Machine-learning estimates, not calculations

Task: estimate the ML-predicted r2SCAN+rVV10 result for monoclinic PrCuS₂(001) covered by cubic YH₂(111) (remark: this method failed a lab check: work of separation).
Answer: work of separation 1.1 J/m^2

Task: estimate the ML-predicted r2SCAN+rVV10 result for loellingite FeAs₂(101) covered by bcc Na(100) (remark: this method failed a lab check: work of separation).
Answer: work of separation 1.2 J/m^2